| formula | method | remark | result |
|---|---|---|---|
| interface of Ge with Si1−xGex (x = 0.28125), coherently strained to (001)-oriented InP | ML-HSE06 + SOC | this method failed a lab check | ΔEv (Ge relative to Si0.71875Ge0.28125) 0.39 eV |
| In0.5Ga0.5P/Si0.0625Ge0.875Sn0.0625 on GaAs(001) | ML-HSE06 + SOC | this method failed a lab check | ΔEv (In0.5Ga0.5P relative to Si0.0625Ge0.875Sn0.0625) -1.08 eV |
| GaN/In0.0625Al0.1875Ga0.75N on Al0.1875Ga0.8125N(0001) | ML-HSE06 + SOC | this method failed a lab check | ΔEv (GaN relative to In0.0625Al0.1875Ga0.75N) 0.05 eV |
| interface of AlxGa1−xSb (x = 0.75) with Hg0.125Cd0.3125Mg0.5625Se, coherently strained to (001)-oriented InAs | ML-HSE06 + SOC | this method failed a lab check | ΔEv (Al0.75Ga0.25Sb relative to Hg0.125Cd0.3125Mg0.5625Se) 1.56 eV |
| interface of In0.375Ga0.625As0.125Sb0.875 with In0.9375Ga0.0625P0.3125Sb0.6875, coherently strained to (001)-oriented GaSb | ML-HSE06 + SOC | this method failed a lab check | ΔEv (In0.375Ga0.625As0.125Sb0.875 relative to In0.9375Ga0.0625P0.3125Sb0.6875) 0.08 eV |
| In0.1875Ga0.8125P/GaAs on GaAs(001) | ML-HSE06 + SOC | this method failed a lab check | ΔEv (In0.1875Ga0.8125P relative to GaAs) -0.35 eV |
| interface of In0.9375Al0.0625As0.3125P0.6875 with GaAs, coherently strained to (001)-oriented In0.625Al0.375P | ML-HSE06 + SOC | this method failed a lab check | ΔEv (In0.9375Al0.0625As0.3125P0.6875 relative to GaAs) -0.21 eV |
| In0.9375Al0.0625Sb/In0.5Al0.125Ga0.375Sb on GaSb(001) | ML-HSE06 + SOC | this method failed a lab check | ΔEv (In0.9375Al0.0625Sb relative to In0.5Al0.125Ga0.375Sb) 0.16 eV |
| interface of GaAs with In0.125Ga0.875As0.75P0.25, coherently strained to (001)-oriented InP | ML-HSE06 + SOC | this method failed a lab check | ΔEv (GaAs relative to In0.125Ga0.875As0.75P0.25) 0.08 eV |
| interface of GaP with AlxGa1−xSb (x = 0.375), coherently strained to (001)-oriented GaSb | ML-HSE06 + SOC | this method failed a lab check | ΔEv (GaP relative to Al0.375Ga0.625Sb) -0.26 eV |
| In0.8125Al0.1875As0.1875P0.8125/AlP on InP(110) | ML-HSE06 + SOC | this method failed a lab check | ΔEv (In0.8125Al0.1875As0.1875P0.8125 relative to AlP) 0.20 eV |
| Si0.71875Ge0.28125/Si0.375Ge0.625 on Ge(110) | ML-HSE06 + SOC | this method failed a lab check | ΔEv (Si0.71875Ge0.28125 relative to Si0.375Ge0.625) -0.18 eV |
| Al0.125Ga0.875N/ZnO on ZnO(0001) | ML-HSE06 + SOC | this method failed a lab check | ΔEv (Al0.125Ga0.875N relative to ZnO) -0.09 eV |
| Al0.5625Ga0.4375N/Cd0.25Zn0.75O on GaN(0001) | ML-HSE06 + SOC | this method failed a lab check | ΔEv (Al0.5625Ga0.4375N relative to Cd0.25Zn0.75O) -0.54 eV |
| interface of Si0.65625Ge0.21875Sn0.125 with Si1−xSnx (x = 0.03125), coherently strained to (001)-oriented GaAs0.875P0.125 | ML-HSE06 + SOC | this method failed a lab check | ΔEv (Si0.65625Ge0.21875Sn0.125 relative to Si0.96875Sn0.03125) 0.26 eV |
| interface of In0.75Ga0.25As0.1875P0.8125 with AlP1−xSbx (x = 0.3125), coherently strained to (001)-oriented InP | ML-HSE06 + SOC | this method failed a lab check | ΔEv (In0.75Ga0.25As0.1875P0.8125 relative to AlP0.6875Sb0.3125) -0.18 eV |